# Output of a DFT surrogate for possibly hypothetical materials (not calculations)

With ML-r2SCAN+rVV10 with HSE06 band edges, we obtain for cubic NaBr (110) on a tetragonal BAsO4 (100) substrate a valence offset (film less substrate) of 4.34 eV. Calculations on monoclinic ZrSe3 (001) on a rhombohedral LaAlO3 (10-14) substrate with ML-r2SCAN+rVV10 with HSE06 band edges yield a valence offset (film less substrate) of 1.46 eV. Calculations on cubic ZnS (110) on a rhombohedral SrNiF6 (10-10) substrate with ML-r2SCAN+rVV10 with HSE06 band edges yield a valence offset (film less substrate) of 3.01 eV. Calculations on P63mc CdSe(0001)A on R3m InSe(0001) with ML-r2SCAN+rVV10 with HSE06 band edges yield a valence offset (film less substrate) of 0.32 eV. Calculations on trigonal La2O3 (0001) on an orthorhombic YF3 (111) substrate, coincidence cell 2 with ML-r2SCAN+rVV10 with HSE06 band edges yield a valence offset (film less substrate) of 3.51 eV. Calculations on orthorhombic PtO2 (100) on an orthorhombic AlGaN2 (100) [wurtzite (11-20)] substrate with ML-r2SCAN+rVV10 with HSE06 band edges yield a valence offset (film less substrate) of 0.80 eV. Calculations on tetragonal HfSiO4 (110) on a cubic CaF2 (110) substrate, coincidence cell 3 with ML-r2SCAN+rVV10 with HSE06 band edges yield a valence offset (film less substrate) of 1.80 eV. With ML-r2SCAN+rVV10 with HSE06 band edges, we obtain for P212121 GeF2(100) on R-3m MgB9N(0001) a valence offset (film less substrate) of -1.45 eV. With ML-r2SCAN+rVV10 with HSE06 band edges, we obtain for monoclinic TiS3 (001) on a tetragonal ZnF2 (101) substrate a valence offset (film less substrate) of 3.65 eV. With ML-r2SCAN+rVV10 with HSE06 band edges, we obtain for P-3m1 Nd2O2S(0001) on F-43m CdSe(110) (remark: 4f levels left out) a valence offset (film less substrate) of -0.46 eV. With ML-r2SCAN+rVV10 with HSE06 band edges, we obtain for tetragonal BaMoO4 (112) on an orthorhombic ZnSiN2 (010) substrate a valence offset (film less substrate) of -1.85 eV. Calculations on cubic Y3Al5O12 (110) on an orthorhombic Ca2Ga2O5 (110) substrate with ML-r2SCAN+rVV10 with HSE06 band edges yield a valence offset (film less substrate) of -0.96 eV.